These calculated values have been blurred a little, so none is exact.

For the Ti impurity in Mo at T = 550 K, the segregation energy at the most favourable site expected from approximate DFT-r2SCAN is 0.05 eV.
Note on the Ge impurity in Ta at T = 650 K: segregation energy at the most favourable site with approximate DFT-r2SCAN is -1.81 eV.
Going by approximate DFT-r2SCAN, the segregation energy at the most favourable site for the Te impurity in Ag at T = 800 K should be about -0.7 eV.
For a system consisting of the Hf impurity in Ta at T = 800 K, the approximate DFT-r2SCAN segregation energy at the most favourable site is -0.61 eV.
Property: segregation energy at the most favourable site; system: the F impurity in Pd at T = 700 K; approximate DFT-r2SCAN value: about -1.1 eV.
